Machine-learning estimates, not calculations

ML-estimated HSE06 gives As on Ga's site next to a vacancy of N in wurtzite GaN (P63mc) (remark: shallow levels aren't counted) a (+3/+2) thermodynamic transition level above the valence band edge of 1.34 eV.
ML-predicted HSE06 gives a nearest-neighbor S_O–Sc_Si pair in quartz (silica) (P3221) (remark: shallow levels aren't counted) a (+3/+2) thermodynamic transition level above the valence band edge of 0.94 eV.
ML-HSE06 gives interstitial C next to interstitial Cr in diamond cubic Si (Fd-3m) a pairing energy (energy released on pairing) for EF at midgap of 1.64 eV.
ML-predicted HSE06 gives a nearest-neighbor C_i–Cu_i pair in monoclinic hafnium oxide (P21/c) a pairing energy (energy released on pairing) for (C_i–Cu_i) (q = -1) from C_i (q = -2) + Cu_i (q = +1) of 1.5 eV.
ML-predicted HSE06 gives a nearest-neighbor W_Ga–Ga_i pair in monoclinic gallium oxide (remark: shallow levels aren't counted) a (+4/+3) thermodynamic transition level above the valence band edge of 2.06 eV.